Machine-learning estimates, not calculations

I4/m Nb5Se4(100) on Pcca BiGaO3(100) was studied in ML-predicted r²SCAN+rVV10 (remark: this method failed a lab check: work of separation), where its interfacial work of separation equals 0.56 J/m².